# ML estimates for known or invented materials

Al4Bi3Na3O9S3 (P1) by ML-r2SCAN => predicted band gap 2.7 eV
Co4Sc11Zn9(101) slab (Cmmm) by ML-r2SCAN => work function 3.6 eV
cubic RbF(100)/γ-AgI(100) heterojunction, fit 2 by ML-r2SCAN+rVV10 with HSE06 band edges => valence offset (film less substrate) -2.6 eV
FeO10V4Zn3 (Cm) by ML-r2SCAN+U => bulk modulus 181 GPa